Surrogate-model predictions

ML-r2SCAN+rVV10 gives Ag (111) bonded to ZrSi2 (001) (remark: this method has passed no lab check, and failed one on pairs that react) a W_sep of 2.01 J m⁻².

ML-r2SCAN+rVV10 gives Al(111) on Li2CO3(001) (zabuyelite structure) (remark: this method failed a lab check: a work of adhesion's change between two substrates) a W_sep of 0.34 J m⁻².

ML-r2SCAN+rVV10 gives a tetragonal V8N (100)/cubic Ir (110) stack a W_sep of 6.5 J m⁻².

ML-r2SCAN+rVV10 gives a cubic ScNiBi (100)/cubic SrTiO3 (100) stack a W_sep of 1.63 J m⁻².

ML-r2SCAN+rVV10 gives an orthorhombic InVO4 (010)/orthorhombic SrGa2Te4 (010) stack a W_sep of 0.89 J m⁻².

ML-r2SCAN+rVV10 predicts that a CsCl-type NdCd (100)/hcp Os (0001) stack has a W_sep of 3.65 J m⁻².

ML-r2SCAN+rVV10 gives P21/c Ca3WO6(010) on I-42m Cu2ZnGeSe4(001) a W_sep of 0.78 J m⁻².

ML-r2SCAN+rVV10 gives a C15 NdPt2 (100)/cubic SrTiO3 (100) stack (remark: this method failed a lab check: work of separation) a W_sep of 2.71 J m⁻².

ML-r2SCAN+rVV10 gives a cubic SrPd2 (100)/hexagonal Tb (10-10) stack a W_sep of 2.98 J m⁻².

ML-r2SCAN+rVV10 predicts that a hexagonal Nb2GaC (0001)/rhombohedral RbHoSe2 (0001) stack (remark: this method failed a lab check: work of separation) has a W_sep of 0.41 J m⁻².

ML-r2SCAN+rVV10 gives Sb (0001) bonded to SrSnO3 (001) (remark: this method failed a lab check: a work of adhesion's change between two substrates) a W_sep of 0.62 J m⁻².

ML-r2SCAN+rVV10 gives a bcc Ta (110)/cubic Ba3SnO (110) stack a W_sep of 1.35 J m⁻².

ML-r2SCAN+rVV10 predicts that a cubic Ir (111)/trigonal BaZnO2 (0001) stack (remark: this method failed a lab check: work of separation) has a W_sep of 1.25 J m⁻².

ML-r2SCAN+rVV10 predicts that a tetragonal WSi2 (110)/orthorhombic Na2PtO2 (001) stack (remark: this method failed a lab check: work of separation) has a W_sep of 0.87 J m⁻².

ML-r2SCAN+rVV10 gives a rhombohedral GaF3 (0001)/hexagonal MoSe2 (0001) stack a W_sep of 0.26 J m⁻².

ML-r2SCAN+rVV10 predicts that Pm-3m RbAu(100) on F-43m BeS(110) has a W_sep of 0.58 J m⁻².

ML-r2SCAN+rVV10 predicts that a tetragonal SrMoO4 (101)/rhombohedral MoS2 (0001) stack has a W_sep of 0.33 J m⁻².

ML-r2SCAN+rVV10 gives a fcc Pb (100)/tetragonal FePt (100) stack a W_sep of 2.33 J m⁻².

ML-r2SCAN+rVV10 gives a hexagonal Pd2Si (11-21)/orthorhombic BaAg2 (011) stack a W_sep of 1.75 J m⁻².

ML-r2SCAN+rVV10 predicts that a monoclinic As2Te3 (001)/ε-ZnO2H2 (010) stack has a W_sep of 0.42 J m⁻².

ML-r2SCAN+rVV10 predicts that NiAl (110) bonded to LaAlO3 (10−14) (remark: this method failed a lab check: a work of adhesion's change between two substrates) has a W_sep of 1.57 J m⁻².

ML-r2SCAN+rVV10 gives a cubic LaTe (100)/tetragonal CuAu (110) stack a W_sep of 1.74 J m⁻².

ML-r2SCAN+rVV10 gives Os (0001) bonded to MgSiN2 (100) (remark: this method failed its lab check) a W_sep of 2.57 J m⁻².

ML-r2SCAN+rVV10 predicts that a tetragonal ZrS (001)/palmierite-type Sr3V2O8 (01-12) stack (remark: this method failed a lab check: work of separation) has a W_sep of 1.04 J m⁻².

ML-r2SCAN+rVV10 gives a B27-TiB (001)/cubic PdCu3 (110) stack a W_sep of 3.85 J m⁻².

ML-r2SCAN+rVV10 gives an orthorhombic BaGeO3 (001)/orthorhombic TaVO5 (100) stack a W_sep of 0.29 J m⁻².

ML-r2SCAN+rVV10 gives an orthorhombic HfTe5 (021)/orthorhombic Y3Ge4 (001) stack a W_sep of 1.3 J m⁻².

ML-r2SCAN+rVV10 predicts that Fm-3m NbN(100) on P6/mmm HfB2(10-11) has a W_sep of 3.01 J m⁻².

ML-r2SCAN+rVV10 predicts that an antifluorite Ir2P (110)/orthorhombic Sb2S3 (101) stack (remark: this method failed a lab check: work of separation) has a W_sep of 1.41 J m⁻².

ML-r2SCAN+rVV10 predicts that P63/mmc AgAlO2(10-10) on P2/c MgWO4(110) has a W_sep of 0.91 J m⁻².

ML-r2SCAN+rVV10 predicts that I41/amd ThCl4(001) on Fm-3m SrO(100) has a W_sep of 0.77 J m⁻².

ML-r2SCAN+rVV10 predicts that TiN (001) bonded to YB6 (111) (remark: this method has passed no lab check, and failed one on pairs that react) has a W_sep of 1.28 J m⁻².